{"compound": "(22-1)-oriented Ge6As5 surface", "space_group": "No. 12", "method": "an ML model of the study of adsorption in HSE06 (starting from r²SCAN's structures)", "O adsorption energy (HSE06) [eV]": 0.95}
{"compound": "(0001)-oriented Ca5Al10Fe3Co4 surface", "space_group": "No. 166", "method": "ML-RPBE", "adsorption energy of atomic carbon at the GGA-RPBE level [eV]": 2.10}
{"compound": "(110)-oriented Fe5Al3Si2 surface", "space_group": "No. 127", "method": "an ML model of the study of adsorption in HSE06 (starting from r²SCAN's structures)", "H adsorption energy (HSE06) [eV]": -0.78}
{"compound": "(0001)-oriented VSb3(PO4)6 surface", "space_group": "No. 146", "method": "an ML model of the study of adsorption in HSE06 (starting from r²SCAN's structures)", "energy of adsorption of OH from the Heyd–Scuseria–Ernzerhof (HSE06) functional [eV]": 0.30}
{"compound": "(111)-oriented ZrAlSi2 surface", "space_group": "No. 129", "method": "ML-RPBE", "adsorption energy of atomic nitrogen at the GGA-RPBE level [eV]": -0.83}
{"compound": "La4ThN5", "space_group": "I4/m", "system": "(100) surface", "method": "ML-RPBE", "adsorption energy of atomic nitrogen at the GGA-RPBE level [eV]": -0.07}
{"compound": "(011)-oriented Fe3Ir3B2 surface", "space_group": "No. 4", "method": "an ML model of the study of adsorption in HSE06 (starting from r²SCAN's structures)", "energy of adsorption of CO from the Heyd–Scuseria–Ernzerhof (HSE06) functional [eV]": -2.11}
{"compound": "(011)-oriented Cs4KNbSn2B2O12 surface", "space_group": "No. 2", "method": "an ML model of the study of adsorption in HSE06+D4 (starting from r²SCAN's structures)", "energy change on hydrogen adsorption using the HSE06 hybrid functional with Grimme's D4 dispersion [eV]": 0.00}
{"compound": "(021)-oriented Y3Hf2Al5RuS2 surface", "space_group": "No. 5", "method": "an ML model of the study of adsorption in HSE06+D4 (starting from r²SCAN+rVV10's structures)", "energy change on hydrogen adsorption using the HSE06 hybrid functional with Grimme's D4 dispersion [eV]": -1.04}
{"compound": "KPtGe", "space_group": "Pnma", "system": "(801) surface", "method": "ML-RPBE", "CO adsorption energy (RPBE) [eV]": -1.05}
{"compound": "Ba3Sr2Ge15Pd10", "space_group": "P-4", "system": "(101) surface", "method": "ML-r2SCAN", "fluorine adsorption energy calculated with the r²SCAN functional [eV]": -1.78}
{"compound": "(0001)-oriented Ti3FeB4 surface", "space_group": "No. 187", "method": "ML-RPBE", "adsorption energy of atomic sulfur at the GGA-RPBE level [eV]": -3.43}